Neural-network predictions for known or invented materials (not calculations).

| compound | theory | remark | gate threshold voltage shift [V] |
|---|---|---|---|
| amorphous SiO2/HfO2 with an oxide layer of 50% Sc and 50% Lu | ML-r2SCAN | a learned potential made the glass; this method failed a lab check; the HfO2 is largely crystalline | -0.183 |
| SiO2/HfO2 (amorphous, oxide dipole layer with Mo/Sn = 75/25) | ML-r2SCAN | a learned potential made the glass; this method failed a lab check; the HfO2 is largely crystalline | -0.230 |
| amorphous SiO2/HfO2 with an oxide layer of 75% Be and 25% Lu | ML-r2SCAN | a learned potential made the glass; this method failed a lab check; the HfO2 is largely crystalline | -0.034 |
| amorphous SiO2/HfO2 with an oxide layer of 75% Nb and 25% Sc | ML-r2SCAN | a learned potential made the glass; this method failed a lab check; the HfO2 is largely crystalline | -0.144 |
| SiO2/HfO2 (amorphous, oxide dipole layer with Ag/Zr = 50/50) | ML-r2SCAN | a learned potential made the glass; this method failed a lab check; the HfO2 is largely crystalline | -0.677 |
| SiO2/HfO2 (amorphous, oxide dipole layer with Mo/Tc = 75/25) | ML-r2SCAN | a learned potential made the glass; this method failed a lab check; the HfO2 is largely crystalline | -0.226 |
| SiO2/HfO2 (amorphous, oxide dipole layer with Al/Sn = 50/50) | ML-r2SCAN | a learned potential made the glass; this method failed a lab check; the HfO2 is largely crystalline | 0.047 |
| amorphous SiO2/HfO2 with an oxide layer of 75% Ba and 25% Tb | ML-r2SCAN | a learned potential made the glass; this method failed a lab check; the HfO2 is largely crystalline | -1.164 |
| amorphous SiO2/HfO2 with a dipole layer of Tb oxide (10.9×10¹⁴ cations/cm²) | ML-r2SCAN | a learned potential made the glass; this method failed a lab check; the HfO2 is largely crystalline | -0.410 |
| SiO2/HfO2 (amorphous, oxide dipole layer with B/Ge = 50/50) | ML-r2SCAN | a learned potential made the glass; this method failed a lab check; the HfO2 is largely crystalline | -0.146 |
| SiO2/HfO2 (amorphous, oxide dipole layer with Cs/W = 75/25) | ML-r2SCAN | a learned potential made the glass; this method failed a lab check; the HfO2 is largely crystalline | -1.724 |
| SiO2/HfO2 (amorphous, oxide dipole layer with V/P = 75/25) | ML-r2SCAN | a learned potential made the glass; this method failed a lab check; the HfO2 is largely crystalline | -0.303 |
| SiO2/HfO2 (amorphous, oxide dipole layer with Be/Bi = 75/25) | ML-r2SCAN | a learned potential made the glass; this method failed a lab check; the HfO2 is largely crystalline | -0.178 |
| SiO2/HfO2 (amorphous, oxide dipole layer with Bi/Nb = 75/25) | ML-r2SCAN | a learned potential made the glass; this method failed a lab check; the HfO2 is largely crystalline | -0.576 |
| SiO2/HfO2 (amorphous, oxide dipole layer with Ge/Tl = 50/50) | ML-r2SCAN | a learned potential made the glass; this method failed a lab check; the HfO2 is largely crystalline | -0.807 |
| SiO2/HfO2 (amorphous, oxide dipole layer with Th/B = 75/25) | ML-r2SCAN | a learned potential made the glass; this method failed a lab check; the HfO2 is largely crystalline | -0.379 |
| SiO2/HfO2 (amorphous, oxide dipole layer with La/Th = 75/25) | ML-r2SCAN | a learned potential made the glass; this method failed a lab check; the HfO2 is largely crystalline | -0.577 |
| SiO2/HfO2 (amorphous, oxide dipole layer with Lu/Al = 75/25) | ML-r2SCAN | a learned potential made the glass; this method failed a lab check; the HfO2 is largely crystalline | -0.175 |
| amorphous SiO2/HfO2 with an oxide layer of 75% Ti and 25% Al | ML-r2SCAN | a learned potential made the glass; this method failed a lab check; the HfO2 is largely crystalline | 0.006 |
| SiO2/HfO2 (amorphous, oxide dipole layer with Y/Ge = 75/25) | ML-r2SCAN | a learned potential made the glass; this method failed a lab check; the HfO2 is largely crystalline | -0.306 |
| SiO2/HfO2 (amorphous, oxide dipole layer with Sr/Sn = 50/50) | ML-r2SCAN | a learned potential made the glass; this method failed a lab check; the HfO2 is largely crystalline | -0.636 |
| SiO2/HfO2 (amorphous, oxide dipole layer with V/Nb = 50/50) | ML-r2SCAN | a learned potential made the glass; this method failed a lab check; the HfO2 is largely crystalline | -0.266 |
| amorphous SiO2–HfO2 dielectric stack whose Li–Ta–O interlayer contains 10.9×10¹⁴ cations per square centimetre (50% Li and 50% Ta) | ML-r2SCAN | a learned potential made the glass; this method failed a lab check; the HfO2 is largely crystalline | -0.634 |
| amorphous SiO2/HfO2 with an oxide layer of 75% Pm and 25% Sc | ML-r2SCAN | a learned potential made the glass; this method failed a lab check; the HfO2 is largely crystalline | -0.469 |
| SiO2/HfO2 (amorphous, oxide dipole layer with C/Ti = 50/50) | ML-r2SCAN | a learned potential made the glass; this method failed a lab check; the HfO2 is largely crystalline | -0.274 |
| amorphous SiO2/HfO2 with an oxide layer of 75% Zr and 25% Sn | ML-r2SCAN | a learned potential made the glass; this method failed a lab check; the HfO2 is largely crystalline | -0.140 |
| amorphous SiO2/HfO2 with an oxide layer of 75% C and 25% La | ML-r2SCAN | a learned potential made the glass; this method failed a lab check; the HfO2 is largely crystalline | -0.660 |
| SiO2/HfO2 (amorphous, oxide dipole layer with Al/Ag = 75/25) | ML-r2SCAN | a learned potential made the glass; this method failed a lab check; the HfO2 is largely crystalline | -0.351 |
| SiO2/HfO2 (amorphous, oxide dipole layer with Yb/Rb = 75/25) | ML-r2SCAN | a learned potential made the glass; this method failed a lab check; the HfO2 is largely crystalline | -0.760 |
| SiO2/HfO2 (amorphous, oxide dipole layer with Ce/In = 50/50) | ML-r2SCAN | a learned potential made the glass; this method failed a lab check; the HfO2 is largely crystalline | -0.341 |
| amorphous SiO2/HfO2 with an oxide layer of 50% In and 50% Y | ML-r2SCAN | a learned potential made the glass; this method failed a lab check; the HfO2 is largely crystalline | -0.263 |